| crystal | theory | remark | result |
|---|---|---|---|
| junction between InₓGa₁₋ₓAs (x = 0.8125) and InₓAl₁₋ₓP (x = 0.5), coherently strained to (001)-oriented GaAs | ML-HSE06 + spin-orbit coupling | this method failed a lab check | VBO (In₀.₈₁₂₅Ga₀.₁₈₇₅As relative to In₀.₅Al₀.₅P) 1.0 eV |
| junction between In₀.₉₃₇₅Ga₀.₀₆₂₅As₀.₀₆₂₅P₀.₉₃₇₅ and InₓAl₁₋ₓP (x = 0.875), coherently strained to (110)-oriented AlAs₀.₈₁₂₅P₀.₁₈₇₅ | ML-HSE06 + spin-orbit coupling | this method failed a lab check | VBO (In₀.₉₃₇₅Ga₀.₀₆₂₅As₀.₀₆₂₅P₀.₉₃₇₅ relative to In₀.₈₇₅Al₀.₁₂₅P) 0.1 eV |
| junction between ZnO and Mg₀.₁₈₇₅Cd₀.₁₂₅Zn₀.₆₈₇₅O, coherently strained to (101̄0)-oriented GaN | ML-HSE06 + spin-orbit coupling | this method failed a lab check | VBO (ZnO relative to Mg₀.₁₈₇₅Cd₀.₁₂₅Zn₀.₆₈₇₅O) 0.1 eV |
| junction between Si₁₋ₓGeₓ (x = 0.5625) and Si₁₋ₓGeₓ (x = 0.84375), coherently strained to (001)-oriented Si₀.₇₅Ge₀.₂₅ | ML-HSE06 + spin-orbit coupling | this method failed a lab check | VBO (Si₀.₄₃₇₅Ge₀.₅₆₂₅ relative to Si₀.₁₅₆₂₅Ge₀.₈₄₃₇₅) -0.3 eV |
| GaAs/GaAs0.5625P0.4375 on GaP(001) | ML-HSE06 + spin-orbit coupling | this method failed a lab check | VBO (GaAs relative to GaAs₀.₅₆₂₅P₀.₄₃₇₅) 0.3 eV |
| In0.1875Al0.8125N/In0.3125Al0.4375Ga0.25N on Al0.5625Ga0.4375N(0001) | ML-HSE06 + spin-orbit coupling | this method failed a lab check | VBO (In₀.₁₈₇₅Al₀.₈₁₂₅N relative to In₀.₃₁₂₅Al₀.₄₃₇₅Ga₀.₂₅N) -0.4 eV |
| junction between CdS₁₋ₓTeₓ (x = 0.0625) and InAs, coherently strained to (110)-oriented GaSb | ML-HSE06 + spin-orbit coupling | this method failed a lab check | VBO (CdS₀.₉₃₇₅Te₀.₀₆₂₅ relative to InAs) -1.0 eV |
| junction between ZnS₁₋ₓTeₓ (x = 0.5625) and AlAs, coherently strained to (001)-oriented GaAs | ML-HSE06 + spin-orbit coupling | this method failed a lab check | VBO (ZnS₀.₄₃₇₅Te₀.₅₆₂₅ relative to AlAs) 0.2 eV |
| junction between ZnS₁₋ₓTeₓ (x = 0.875) and Hg₀.₁₈₇₅Zn₀.₅₆₂₅Cd₀.₂₅S₀.₄₃₇₅Se₀.₄₃₇₅Te₀.₁₂₅, coherently strained to (110)-oriented GaAs | ML-HSE06 + spin-orbit coupling | this method failed a lab check | VBO (ZnS₀.₁₂₅Te₀.₈₇₅ relative to Hg₀.₁₈₇₅Zn₀.₅₆₂₅Cd₀.₂₅S₀.₄₃₇₅Se₀.₄₃₇₅Te₀.₁₂₅) 0.8 eV |
| junction between GaSb and Al₀.₅₆₂₅Ga₀.₄₃₇₅As₀.₄₃₇₅Sb₀.₅₆₂₅, coherently strained to (110)-oriented GaSb | ML-HSE06 + spin-orbit coupling | this method failed a lab check | VBO (GaSb relative to Al₀.₅₆₂₅Ga₀.₄₃₇₅As₀.₄₃₇₅Sb₀.₅₆₂₅) 0.4 eV |
| Al0.125Ga0.875Sb/ZnS0.25Te0.75 on InAs(001) | ML-HSE06 + spin-orbit coupling | this method failed a lab check | VBO (Al₀.₁₂₅Ga₀.₈₇₅Sb relative to ZnS₀.₂₅Te₀.₇₅) 0.8 eV |
| junction between InₓAl₁₋ₓAs (x = 0.5) and InP, coherently strained to (110)-oriented Al₀.₈₇₅Ga₀.₁₂₅As | ML-HSE06 + spin-orbit coupling | this method failed a lab check | VBO (In₀.₅Al₀.₅As relative to InP) 0.2 eV |
| junction between Ge and AlAs₁₋ₓPₓ (x = 0.6875), coherently strained to (001)-oriented Al₀.₅Ga₀.₅P | ML-HSE06 + spin-orbit coupling | this method failed a lab check | VBO (Ge relative to AlAs₀.₃₁₂₅P₀.₆₈₇₅) 1.7 eV |
| junction between Cd₀.₄₃₇₅Mg₀.₅₆₂₅S₀.₅Se₀.₅ and In₀.₄₃₇₅Al₀.₁₈₇₅Ga₀.₃₇₅As, coherently strained to (001)-oriented GaAs | ML-HSE06 + spin-orbit coupling | this method failed a lab check | VBO (Cd₀.₄₃₇₅Mg₀.₅₆₂₅S₀.₅Se₀.₅ relative to In₀.₄₃₇₅Al₀.₁₈₇₅Ga₀.₃₇₅As) -1.6 eV |
| junction between ZnS₀.₁₂₅Se₀.₃₇₅Te₀.₅ and InSb, coherently strained to (110)-oriented InP | ML-HSE06 + spin-orbit coupling | this method failed a lab check | VBO (ZnS₀.₁₂₅Se₀.₃₇₅Te₀.₅ relative to InSb) -1.6 eV |
| GaSb/Zn0.125Cd0.8125Mg0.0625Se on InP(001) | ML-HSE06 + spin-orbit coupling | this method failed a lab check | VBO (GaSb relative to Zn₀.₁₂₅Cd₀.₈₁₂₅Mg₀.₀₆₂₅Se) 1.6 eV |